Values estimated by a neural network for materials that may not exist

[ML-r²SCAN+rVV10] Au(001)–Al-terminated Ti2AlN(0001) interface (remark: this method failed a lab check): ideal work of separation = 3.33 J m-2
[ML-r²SCAN+rVV10] Pd(001)–LiTaO3(10−10) interface (remark: this method failed a lab check): ideal work of separation = 1.16 J m-2
[ML-r²SCAN+rVV10] Cu(111)–TeO2(101) interface (remark: this method failed a lab check): ideal work of separation = 0.76 J m-2
[ML-r²SCAN+rVV10] Ga(010)–polar orthorhombic hafnia-type HfO2(100) interface (remark: this method failed a lab check): ideal work of separation = 0.88 J m-2
[ML-r²SCAN+rVV10] Ce(001) on LaAlO3(10−14) (rhombohedral perovskite structure) (remark: this method failed a lab check): ideal work of separation = 1.68 J m-2
[ML-r²SCAN+rVV10] Pd(001)–CoSi2(111) interface (remark: this method failed a lab check): ideal work of separation = 4.32 J m-2
[ML-r²SCAN+rVV10] CuAu(101) on NbC(110) (rock salt structure) (remark: this method failed a lab check): ideal work of separation = 3.00 J m-2
[ML-r²SCAN+rVV10] Ni(111)–MoB2(10−14) interface (remark: this method failed a lab check): ideal work of separation = 4.02 J m-2
[ML-r²SCAN+rVV10] Mo(110)–NbC(001) interface (remark: this method failed a lab check): ideal work of separation = 3.81 J m-2
[ML-r²SCAN+rVV10] Pb(111) on Sc2Si2O7(110) (thortveitite structure) (remark: this method failed a lab check): ideal work of separation = 0.35 J m-2
[ML-r²SCAN+rVV10] AgMg(110)–Si-terminated La2SiO5(010) interface (remark: this method failed a lab check): ideal work of separation = 0.87 J m-2
[ML-r²SCAN+rVV10] Pb(001)–HfN(110) interface (remark: this method failed a lab check): ideal work of separation = 1.79 J m-2